ML-r2SCAN+rVV10 gives Mg2Hg2Te3Se (C2) a r2SCAN-BTE orientationally averaged lattice thermal conductivity at 300 K in the isotopically pure limit of 0.7 W/m·K.
ML-r²SCAN gives a ZrIr2 contact on CdZnTe2(001) an areal energy density of the interface of 0.9 J/m^2.
ML-r²SCAN predicts that Ba2Ag5Al2 (P4/mmm) has an intraband plasma frequency of 4.2 eV.
ML-r²SCAN gives amorphous Fe55Ba15Te30 (remark: a learned potential made the glass) an E_form of -0.3 eV per atom.
ML-r2SCAN+rVV10 predicts that Cr(110) bonded to Ti-terminated Ti3SiC2(0001) (312 MAX type) (remark: this method failed a lab check) has a work of separation of 4.5 J/m^2.
ML-r2SCAN+rVV10 predicts that Nb3SIBr6 (P3m1) has a bulk modulus K of 30 GPa.
ML-r2SCAN+rVV10 with HSE06 band edges gives a Cl-on-S substitution in Al4P6S18 (C2) (remark: further charges may be stable) a transition level ε(0/1+) measured from the VBM of 1.8 eV.
ML-r2SCAN+rVV10 predicts that Re2SrO8 (P-3m1) has an effective mass of a hole (m*_h) of 5 m_e.